formula; symmetry; system; method; remark; result
CuTe/CdZnTe2(110) Schottky contact; -; -; ML-r2SCAN with HSE06 band edges; this method failed a lab check; n-type Schottky barrier 0.91 eV
Ag2Ti4O9; C2/m; Nb on Ti's site; ML-DD-RSH-CAM; further charges may be stable; E(+/0) - E_VBM 3.06 eV
amorphous Ge19S42Te39; -; -; ML-r2SCAN with HSE06's shift; "a learned potential made the glass; this method failed a lab check"; estimated Tauc bandgap Eg 0.99 eV
Zr3Fe8Ga(11-20) surface; P3m1; -; an ML model of the study of adsorption in HSE06+D4 (starting from r2SCAN's structures); -; O* adsorption energy ΔE_ads (hybrid DFT, HSE06+D4) -2.53 eV